Machine-learning estimates, not calculations

compound & functional & remark & work of separation per unit area [J/m^2] \\
\hline
cubic LaRu$_{2}$(111)/trigonal HfTe$_{2}$(0001) junction & ML-predicted r²SCAN+rVV10 & - & 1.41 \\
tetragonal MoSi$_{2}$(001)/cubic RhSi(100) junction & ML-predicted r²SCAN+rVV10 & - & 3.29 \\
β-Ta$_{2}$N(10$\bar{1}$0)/hexagonal Zn(10$\bar{1}$0) junction & ML-predicted r²SCAN+rVV10 & - & 2.82 \\
monoclinic Ni$_{3}$Sn$_{4}$(20$\bar{1}$)/fcc Cu(110) junction & ML-predicted r²SCAN+rVV10 & - & 2.48 \\
orthorhombic Ta$_{3}$N$_{5}$(110)/orthorhombic CaMnO$_{3}$(010) junction & ML-predicted r²SCAN+rVV10 & - & 2.14 \\
CsCl-type LiTl(110)/tetragonal Fe$_{2}$B(101) junction & ML-predicted r²SCAN+rVV10 & - & 2.06 \\
Fm-3m Ir(110) on P63/mmc Os(0001) & ML-predicted r²SCAN+rVV10 & - & 5.57 \\
hexagonal Mg(0001)/B2 HoRh(111) junction & ML-predicted r²SCAN+rVV10 & - & 2.28 \\
cubic GaAs(111)A/cubic Si(111) junction & ML-predicted r²SCAN+rVV10 & - & 1.91 \\
fcc Cu(100)/B1 KI(100) junction & ML-predicted r²SCAN+rVV10 & this method failed a lab check: work of separation & 0.46 \\
tetragonal ZnF$_{2}$(101)/cubic CsH(100) junction & ML-predicted r²SCAN+rVV10 & - & 0.52 \\
cubic ZrRu(100)/hcp Lu(10$\bar{1}$1) junction & ML-predicted r²SCAN+rVV10 & - & 5.17 \\